# Values estimated by a neural network for possibly hypothetical materials (not simulated directly)

When a bromine atom occupying a sulfur lattice site in ordered Hf$_{0.75}$Zr$_{0.25}$S$_2$ [R$\bar{3}$m] is calculated with ML-HSE06 (remark: further charges may be stable), the trap level E$_t$ − E$_v$ (0/+1) is 1.7 eV.
When Y$_4$GaPTe$_2$ [P2/m] is calculated with ML-r2SCAN+rVV10, the shear modulus of elasticity is 42 GPa.